Predictions of a model fitted to DFT for materials that may not exist (not calculations):

Cd2MgSe4Zn in I-4, #82, Cr-on-Cd substitution by ML-r2SCAN+rVV10 with HSE06 band edges (remark: further charges may be stable) -> transition level below conduction band (+1/0) 1.5 eV
LaMnFeO5 in Pbam, Nb on Mn's site by ML-HSE06 (remark: further charges may be stable) -> transition level below conduction band (+1/0) 0.7 eV
GeSe3V in P-1, #2, Sn-on-Se substitution by ML-DD-RSH-CAM (remark: further charges may be stable) -> transition level below conduction band (+1/0) 0.9 eV
CaS in Fm-3m, #225, F-on-S substitution by ML-DD-RSH-CAM (remark: further charges may be stable) -> transition level below conduction band (+1/0) 0.2 eV
Mg2P2Sr in P-3m1, #164, O-on-P substitution by ML-r2SCAN+rVV10 with HSE06 band edges (remark: further charges may be stable) -> transition level below conduction band (+1/0) 0.2 eV
CsLuO8P2Rb2 in P-3m1, #164, La-on-Cs substitution by ML-r2SCAN with HSE06 band edges (remark: further charges may be stable) -> transition level below conduction band (+1/0) 1.4 eV
FeInO3 in R-3c, #167, Ge-on-Fe substitution by ML-HSE06 (remark: further charges may be stable) -> transition level below conduction band (+1/0) 0.2 eV
BeF7Ta in P21/m, #11, W-on-Ta substitution by ML-r2SCAN with HSE06 band edges (remark: further charges may be stable) -> transition level below conduction band (+1/0) 3.6 eV